Estimates, from a fitted model

For each compound: ML-estimated band gap [eV]; ML-estimated linear thermal expansion coefficient [ppm/K]
Cs4CoAu0.4Ga0.6O5: 1.67 22
Li4Cd2Si3O10: 5.25 10
Li₂Si₁.₉Ge₀.₁O₅: 7.81 9
Ba₁.₇₂₄H₂.₃₉₈₁F₀.₀₄₈₉Cl: 3.31 20
Na₂In₁.₈₄Ga₀.₁₆GeS₆ (Cc, monoclinic): 3.17 14
CsSc7Se11 (Cmce): 1.26 14
Ag₂GeTe₂.₆₃S₀.₃₇: 0.46 12
RbIn(SnSe3)2: 1.82 16
ScAsO₄·H₂O: 5.31 9
SnI0.4Br1.6: 3.03 30
BaTl₂GeSe₄: 1.75 16
BaTl2MnSe5: 1.15 17
Cd₀.₀₁Hg₀.₉₉O: 2.18 17
Cu1.7Ag0.3ZnSnS4: 1.48 9
BaC₂Se₀.₄S₁.₆N₂: 4.46 20
Mg₂ZrSe₀.₀₂S₃.₉₈ (Pnma, orthorhombic): 2.68 11
N₂H₈ZrCl₆ (P-3m1, trigonal): 4.60 30
Hg₃As₃S₄BrCl₆: 2.76 29
Cu₂SnS₂.₂₉Se₀.₇₁: 1.08 10
Ba0.5Sr0.5O: 4.64 15
Sr₂MoP₂O₉: 2.28 10
Cs₂Al₂GeS₆: 3.48 21
Na₃Zn(BS₂)₅: 3.13 19
In0.5Ga0.3As0.5P0.7: 1.03 7.9
RbTmP₄O₁₂: 7.49 15
Hf₀.₈Ir₀.₂Se₂: 0.77 11
Ca₂Sb₂S₃O₂: 2.20 16
Al0.42In0.58N: 2.47 4.6
Sr₂Ni₀.₅Zn₀.₅TeO₆: 3.81 12
Sn2SbS2I2.96Br0.04: 1.63 22
CrYS₃: 1.04 11
SrHf₀.₄₂Ti₀.₅₈O₃: 3.39 9